Formula & Space group & Theory & Result \\
\hline
TiCrCuS4 & Pnma, orthorhombic & ML-r2SCAN+rVV10 & phonon free energy F_ph(1000 K) -310 meV atom⁻¹ \\
Ta3Si4Ni27Ge2 & Pm, monoclinic & ML-DFT (r2SCAN) & interband contribution to ε_2 at 3 eV 14.2 \\
Sn6C2ON3 & C2/m, monoclinic & ML-DFT (r2SCAN) & highest plasma frequency ω_p in any direction 4.94 eV \\
CuCa3Ge5O14 & P321, trigonal & ML-DFT (r2SCAN) & index of refraction (n) 1.86 \\
Ga2SrAs2 & R-3m, rhombohedral & ML-r2SCAN with spin–orbit coupling & linear-in-k valence-band spin-splitting parameter 0.0000 eV Å \\
Ni4Ag2LaSb & P3m1, trigonal & ML-DFT (r2SCAN) & opaque-surface solar absorptance α_sol 40.9 % \\
Ge3TeSe2 & P3m1, trigonal & ML-r2SCAN+rVV10 & phonon free energy F_ph(100 K) 14.1 meV atom⁻¹ \\
Rb3BiAs2S8 & P-3m1, trigonal & ML-DFT (r2SCAN) & estimated minimum direct band gap with spin-orbit coupling 1.45 eV \\
C2H8N2S2Zn2 & Pbca, orthorhombic & ML-r2SCAN+rVV10 & hole eff. mass (c direction) 2.46 m₀ \\
Ga2PtPd2Rh & C2/m, monoclinic & ML-DFT (r2SCAN) & wavelength at the reflectance minimum 527 nm \\
LaTb2BiCl4O4 & C2 & ML-r2SCAN+rVV10 shifted to the HSE06 gap & photon energy at which the direct absorption coefficient reaches 1 μm⁻¹ 5.01 eV \\
Ca6S5 & C2/m, monoclinic & ML-r2SCAN+rVV10 & phonon free energy F_ph(1000 K) -338 meV atom⁻¹ \\